Surrogate-model predictions

Compound, Symmetry, Case, Functional, Pair binding energy for H_i^{•} + Ni_i^{×} → (H_i–Ni_i)^{•} (> 0 is attractive) [eV]
monoclinic hafnium oxide, P2_1/c, Ni_i–H_i complex, ML-estimated HSE06, 0.34